ML-r²SCAN+rVV10 with HSE06 band edges gives cubic SrTiO3(110) with a cubic InTe(100) overlayer (remark: this method failed a lab check) an electron Schottky barrier of 0.37 eV.